None of the values below was calculated or measured; each is a machine-learned estimate of what the named method would yield. Some random noise has been added.

For the binding energy (positive if they attract) (between neutral defects) for a N–Co defect pair (N_{O}–Co_{i}) in o-HfO2 (#29), the estimated DFT-HSE06 value is about 4.2 eV.
For an interstitial Zn atom at the boundary between silicon(001) and a film of NbPtSi (remark: an idealized interface), the estimated DFT-r2SCAN interface segregation energy is about -1.7 eV.
For P at a site normally held by Si at the buried interface of ScRu (relaxed from COD 1523180)-covered silicon(111) (remark: an idealized interface), the minimum segregation energy (interface minus semiconductor interior, at the most favourable site) at the estimated DFT-r2SCAN level of theory is -0.84 eV.
Modelling the complex formed when Zn at an interstitial site joins the vacancy-centred Zn4V cluster in germanium with estimated DFT-HSE06, one finds that the trap binding energy (last interstitial only, all species neutral, positive if trapped) is 2.81 eV.
Going by estimated DFT-r2SCAN, the segregation energy (negative when the best interface site is more stable than a site inside the semiconductor) for a substitutional Zn atom at the interface between FeCo2Si and silicon(110) (remark: an idealized interface) should be -2.1 eV.
Next is copper(111) on yttrium oxide (110) with 6.3 atoms/nm² of B trapped beneath the film (remark: not checked against measurements), where estimated DFT-r2SCAN puts the relaxed separation work (lower of the values for leaving the impurity on the film or on the substrate) at 2.08 J/m².
We report the estimated DFT-r2SCAN energy of segregation (dopant at the optimal interface site minus dopant in the semiconductor) for an interstitial B atom at the junction of yttrium and germanium(111) (remark: an idealized interface) as -2.79 eV.
For a vanadium atom occupying an aluminum lattice site next to tungsten in an interstitial position in alpha-Al2O3 (R-3c), the association energy (neutral defects, positive = bound) expected from estimated DFT-HSE06 is about 3.3 eV.
Method: estimated DFT-r2SCAN; property: relaxed work of separation; structure: the nickel monoaluminide (110)/Si-terminated titanium silicon carbide (0001) junction incorporating 6.7 S atoms per square nanometre (remark: not checked against measurements); value: 0.9 J/m².
The estimated r²SCAN+rVV10 data give the work of separation for a layer of sodium(110) on a substrate of B-terminated zirconium diboride (0001) with 0.83 ML of Al sandwiched between them (remark: this method has passed no lab check, and failed one on pairs that react) as about 2.04 J/m².
Using estimated DFT-HSE06, we find that the binding energy of the complex (positive means attraction) for neutral pair from neutral constituents for the P–Li complex (P_Ge–Liᵢ) in zinc-blende Si₀.₅Ge₀.₅ (an ordered alloy) is 0.51 eV.
Q: What is the estimated r²SCAN+rVV10 relaxed interfacial work of separation for a film of gallium(010) on aluminum fluoride (10-10) with C at an areal density of 5.8 nm^-2 at the interface (remark: this method failed a lab check: a work of adhesion's change between two substrates)? A: 0.2 J/m².
For a system consisting of nickel monosilicide (011) covered first with H at 7.1 atoms per nm² and then with lead(001) (remark: this method has passed no lab check, and failed one on pairs that react), the estimated r²SCAN+rVV10 work of separation (relaxed separated slabs minus the joined interface, per unit area, with the impurity on its preferred side) is 0.67 J/m².
The estimated DFT-r2SCAN value of the interfacial work of separation (both surfaces relaxed, impurity retained by the one that binds it more strongly) for the nickel(001)/TiO2-terminated barium titanate (001) interface after the addition of 8.8e14 S atoms per square centimetre (remark: not checked against measurements) is 0.1 J/m².
